compound  symmetry  system  method  change in net spin moment caused by a single vacancy [μB]
Sr₂GeO₄  I4/mmm, tetragonal  neutral missing oxygen atom  ML-r2SCAN  0.00